Estimates for ideal, clean interfaces

{"formula": "cubic HfW2(111)/cubic Laves phase PrMg2(111) stack", "xc": "surrogate r2SCAN+rVV10", "interface separation energy [J/m²]": 3.44}
{"formula": "I4/mmm MoSi2(101) on P63/mmc Tl(10-11)", "xc": "surrogate r2SCAN+rVV10", "interface separation energy [J/m²]": 1.4}
{"formula": "hexagonal Ru(0001)/cubic VFeSb(100) stack", "xc": "surrogate r2SCAN+rVV10", "remark": "this method failed a lab check: work of separation", "interface separation energy [J/m²]": 3.69}
{"formula": "body-centered cubic Li(100)/hexagonal Hf3Al3C5(0001) stack", "xc": "surrogate r2SCAN+rVV10", "interface separation energy [J/m²]": 1.67}
{"formula": "orthorhombic Fe3Al2Si4(021)/cubic Yb(100) stack", "xc": "surrogate r2SCAN+rVV10", "interface separation energy [J/m²]": 2.53}
{"formula": "monoclinic CuAl(11-2)/cubic CoSi(110) stack", "xc": "surrogate r2SCAN+rVV10", "interface separation energy [J/m²]": 3.21}
{"formula": "F-43m GaN(111)A on Fm-3m ZrO2(111)", "xc": "surrogate r2SCAN+rVV10", "interface separation energy [J/m²]": 2.11}
{"formula": "orthorhombic Ru2Si(010)/trigonal Se(10-10) stack", "xc": "surrogate r2SCAN+rVV10", "remark": "this method failed a lab check: work of separation", "interface separation energy [J/m²]": 2.31}
{"formula": "Cmcm LaRh(001) on Pnma LaGaO3(110)", "xc": "surrogate r2SCAN+rVV10", "remark": "this method failed a lab check: work of separation", "interface separation energy [J/m²]": 2.03}
{"formula": "Mn5Si3-type Ti5Si3(0001)/trigonal SiTe2(0001) stack", "xc": "surrogate r2SCAN+rVV10", "interface separation energy [J/m²]": 2.74}
{"formula": "cubic YMg(110)/hexagonal SrAg5(11-21) stack", "xc": "surrogate r2SCAN+rVV10", "interface separation energy [J/m²]": 1.9}
{"formula": "cubic FeCo(110)/ilmenite-type CaSnO3(10-14) stack", "xc": "surrogate r2SCAN+rVV10", "remark": "this method failed a lab check: work of separation", "interface separation energy [J/m²]": 1.88}
{"formula": "Cu3Au(111) on top of C-terminated Ti3AlC(001)", "xc": "surrogate r2SCAN+rVV10", "remark": "this method has passed no lab check, and failed one on pairs that react", "work of interfacial separation per unit area [J/m²]": 2.81}
{"formula": "tetragonal Pt2Si(112)/rhombohedral RbTmO2(10-11) stack", "xc": "surrogate r2SCAN+rVV10", "remark": "this method failed a lab check: work of separation", "interface separation energy [J/m²]": 0.78}
{"formula": "chalcopyrite CuAlTe2(001)/orthorhombic Ba2PdF6(100) stack", "xc": "surrogate r2SCAN+rVV10", "interface separation energy [J/m²]": 1.08}
{"formula": "rhombohedral Ni3Se2(10-11)/cubic YPt3(100) stack", "xc": "surrogate r2SCAN+rVV10", "interface separation energy [J/m²]": 2.33}
{"formula": "cubic LuRh2(111)/half-Heusler YNiSb(110) stack", "xc": "surrogate r2SCAN+rVV10", "remark": "this method failed a lab check: work of separation", "interface separation energy [J/m²]": 2.89}
{"formula": "tetragonal Tb2O2Te(103)/orthorhombic BaZnF4(010) stack", "xc": "surrogate r2SCAN+rVV10", "interface separation energy [J/m²]": 0.9}
{"formula": "R-3m NaTmS2(0001) on P63/m Sr3GaN3(0001)", "xc": "surrogate r2SCAN+rVV10", "interface separation energy [J/m²]": 0.73}
{"formula": "tetragonal Mn2Au(001)/orthorhombic SrCaGe(001) stack", "xc": "surrogate r2SCAN+rVV10", "remark": "this method failed a lab check: work of separation", "interface separation energy [J/m²]": 1.58}
{"formula": "cubic K2PtCl6(110)/monoclinic Ba3As14(010) stack", "xc": "surrogate r2SCAN+rVV10", "interface separation energy [J/m²]": 0.55}
{"formula": "hexagonal LaGa2(0001)/hexagonal SrPd5(10-10) stack", "xc": "surrogate r2SCAN+rVV10", "interface separation energy [J/m²]": 3.81}
{"formula": "zircon-type ZrSiO4(110)/orthorhombic Te2SO7(010) stack", "xc": "surrogate r2SCAN+rVV10", "interface separation energy [J/m²]": 0.28}
{"formula": "rhombohedral As(0001)/monoclinic Pt3Si(11-1) stack", "xc": "surrogate r2SCAN+rVV10", "interface separation energy [J/m²]": 1.48}
{"formula": "cubic Ba3SnO(100)/hexagonal Zr5Si3(10-10) stack", "xc": "surrogate r2SCAN+rVV10", "interface separation energy [J/m²]": 1.84}
{"formula": "NaCl-type GdSb(100)/hexagonal Tc(0001) stack", "xc": "surrogate r2SCAN+rVV10", "interface separation energy [J/m²]": 2.8}
{"formula": "body-centered cubic V(110)/CrB-type TaB(111) stack", "xc": "surrogate r2SCAN+rVV10", "interface separation energy [J/m²]": 5.33}
{"formula": "monoclinic Pd7Se2(001)/cubic LaRu2(110) stack", "xc": "surrogate r2SCAN+rVV10", "interface separation energy [J/m²]": 3.37}
{"formula": "cubic HoTe(100)/orthorhombic FeAl3Si2(001) stack", "xc": "surrogate r2SCAN+rVV10", "interface separation energy [J/m²]": 1.74}
{"formula": "P213 PdGa(110) on F-43m ZnSe(110)", "xc": "surrogate r2SCAN+rVV10", "remark": "this method failed a lab check: work of separation", "interface separation energy [J/m²]": 0.94}
{"formula": "orthorhombic Ir2Si(001)/orthorhombic YGe3(001) stack", "xc": "surrogate r2SCAN+rVV10", "interface separation energy [J/m²]": 3.09}
{"formula": "Sn(100) on MgTiO3(10−14) (ilmenite structure)", "xc": "surrogate r2SCAN+rVV10", "remark": "this method failed a lab check: a work of adhesion's change between two substrates", "work of interfacial separation per unit area [J/m²]": 0.48}